Formula & Theory & Energy per unit interface area [J/m^2] \\
\hline
HfZn$_{2}$/Si(110) interface & ML-r2SCAN & 0.46 \\